Task: estimate the ML-r2SCAN with HSE06 band edges result for TiRu on a beryllium telluride (110) substrate (remark: this method failed a lab check).
Answer: n-type Schottky barrier 1.6 eV

Q: What does ML-r2SCAN with HSE06 band edges give for vanadium diboride on an aluminum nitride (0001) substrate (remark: this method failed a lab check)?
A: The n-type Schottky barrier is 2.8 eV.

Task: estimate the ML-r2SCAN with HSE06 band edges result for ZrNi2Ga on a silicon (001) substrate, with Ga segregated at the interface (remark: this method failed a lab check).
Answer: n-type Schottky barrier 0.4 eV

Q: What does ML-r2SCAN with HSE06 band edges give for hafnium disilicide on a c-BN (001) substrate (remark: this method failed a lab check)?
A: The n-type Schottky barrier is 3.2 eV.

Task: estimate the ML-r2SCAN with HSE06 band edges result for ZrNi on a 6H-SiC (0001) substrate (remark: this method failed a lab check).
Answer: n-type Schottky barrier 0.9 eV

Task: estimate the ML-r2SCAN with HSE06 band edges result for V3Pt on a 3C-SiC (110) substrate (remark: this method failed a lab check).
Answer: n-type Schottky barrier 0.4 eV

Task: estimate the ML-r2SCAN with HSE06 band edges result for TiRu on an In2AsP (001) substrate (remark: this method failed a lab check).
Answer: n-type Schottky barrier -0.1 eV

Q: What does ML-r2SCAN with HSE06 band edges give for zirconium monohydride on a gallium nitride (0001) substrate (remark: this method failed a lab check)?
A: The n-type Schottky barrier is 0.7 eV.

Task: estimate the ML-r2SCAN with HSE06 band edges result for Mo2S3 on Si(001) (remark: this method failed a lab check).
Answer: n-type Schottky barrier 0.4 eV

Q: What does ML-r2SCAN with HSE06 band edges give for Pt2Ge on a c-BN (110) substrate (remark: this method failed a lab check)?
A: The n-type Schottky barrier is 2.9 eV.

Q: What does ML-r2SCAN with HSE06 band edges give for RuZn3 on a silicon (110) substrate (remark: this method failed a lab check)?
A: The n-type Schottky barrier is 0.5 eV.

Task: estimate the ML-r2SCAN with HSE06 band edges result for TiRh3 on an α-Ga2O3 (0001) substrate (remark: this method failed a lab check).
Answer: n-type Schottky barrier 0.6 eV